orthorhombic LaMgRu (0 0 1) surface (Imma) | ML-r2SCAN meta-GGA | surface energy per unit area 0.94 J/m2
tetragonal K₂WO₂Br₄ (I4/mmm) | ML-HSE06 hybrid DFT | estimated bandgap 2.84 eV
TiSi3Sb13Os15 (I41/a), (101) surface | ML-r2SCAN meta-GGA | surface energy per unit area 1.36 J/m2
tetragonal Sr₂₀Ag₈Rh₃Au (2 1 1) surface (I4/mcm) | ML-r2SCAN meta-GGA | work function φ 2.59 eV
largely disordered Tl₃Hf electrode on HfO₂ | ML-r2SCAN meta-GGA (remark: a learned potential made the glass; this method failed a lab check) | effective work function (EWF) 3.60 eV
tetragonal TmAgO₂ (I4₁md) | ML-r2SCAN meta-GGA (remark: 4f levels left out) | estimated bandgap 1.73 eV
Hg6TeS6F6 (R-3) | ML-r2SCAN meta-GGA | estimated bandgap 1.48 eV
crystalline Pt3Os on amorphous HfO2 with 2 O/nm² between them | ML-r2SCAN meta-GGA (remark: a learned potential made the glass; this method failed a lab check) | effective work function (EWF) 5.45 eV
La(001)/WSi₂(001) | ML-r2SCAN+rVV10 (remark: this method failed a lab check) | work of separation 3.21 J/m2
rhombohedral Ag₄Zr₃S₈ (R3̄m), neutral S vacancy defect, S-rich | ML-r2SCAN meta-GGA | E_form 2.00 eV
tetragonal MgNi₃O₄ (P4/mmm) | ML-r2SCAN+U | m_h* 1.57 m_e
Fd3̄m TiW(110) [bcc (110)]/R3̄m RbErO₂(101̄4) contact | ML-r2SCAN+rVV10 with HSE06 band edges (remark: this method failed a lab check; 4f levels left out) | n-type SBH 0.88 eV
tetragonal As₂RhNi (P4/mmm) | ML-r2SCAN meta-GGA | shear modulus G 38.2 GPa
trigonal YMg₂Al₆Zn₈Pd (P3) | ML-r2SCAN meta-GGA | shear modulus G 43.4 GPa
HfMg7P2N4 (R3c) | ML-r2SCAN meta-GGA | electronic contribution to the dielectric constant 7.09
monoclinic In₂SnAu (P2₁/c) | ML-r2SCAN+rVV10 | Drude plasma energy ħΩ_p 5.64 eV
Cmcm TaB(010)/I4/mmm K₂MgH₄(001) contact | ML-r2SCAN+rVV10 with HSE06 band edges (remark: this method failed a lab check) | n-type SBH 0.64 eV
largely disordered SrZr electrode on ZrO₂, with 7 O/nm² at the interface | ML-r2SCAN meta-GGA (remark: a learned potential made the glass; this method failed a lab check) | effective work function (EWF) 3.47 eV
Zr2Pd3S2O2 (P-6) | ML-DFT (PBEsol) | bulk modulus B 155 GPa
orthorhombic K₂AmF₅ (Pnma) | ML-PBE0 | E_form -3.45 eV/atom
hexagonal Ti₃AuSb₅ (0001) surface (P6₃/mcm) | ML-r2SCAN meta-GGA | E_ads(O) from r2SCAN 0.09 eV
orthorhombic La₂BaO₄ (Cmce) | ML-HSE06 hybrid DFT | electronic contribution to the dielectric constant 3.85
CsK3Cd6Te8 (P-3m1), (02-21) surface | ML-r2SCAN+rVV10 | IP 4.47 eV
Ti₃C₂Cl₂/MoSi₂N₄ monolayer | ML-r2SCAN+rVV10 | ideal work of separation (unrelaxed) 0.29 J/m2
WSi₂(110)/SnSe₂ monolayer | ML-r2SCAN+rVV10 with HSE06 band edges (remark: this method failed a lab check) | n-type SBH 0.11 eV
Ba(110) on V2O5(001) (shcherbinaite structure) | ML-r2SCAN+rVV10 with HSE06 band edges | n-type SBH 0.36 eV
tetragonal BeNbFeSi (P4/m) | ML-r2SCAN meta-GGA | shear modulus G 106 GPa
As₁₁Te₆₂Se₂₇ glass | ML-r2SCAN+D3 (remark: a learned potential made the glass) | estimated band gap excluding tail states 0.97 eV
Al0.25Ga0.75As0.8125P0.1875/GaAs0.9375P0.0625 on GaAs(001) | ML-HSE06 + SOC (remark: this method failed a lab check) | valence-band edge of the first layer above that of the second layer -0.18 eV
CsLiPaTe3 (R-3m) | ML-r2SCAN+rVV10 | shear modulus G 13.4 GPa
(La₂O₃)₀.₂₅₉(Al₂O₃)₀.₂₂₂(BaO)₀.₄₄₄(SiO₂)₀.₀₇₄ glass | ML-r2SCAN meta-GGA (remark: a learned potential made the glass) | static dielectric constant ε_0 16.2
rhombohedral SrMg₂Zn₉ (R3̄m) | ML-r2SCAN meta-GGA | estimated bandgap 0.00 eV